{"formula": "NdSe(100) (Fm-3m)/KDyS2(10-14) (R-3m) junction", "xc": "ML-r2SCAN+rVV10", "interface dipole [eV]": 0.20}
{"formula": "Ra5B4O10F2", "sg": "C2/c", "xc": "ML-DFT (r2SCAN)", "hole mass (along c) [m_e]": 6.7}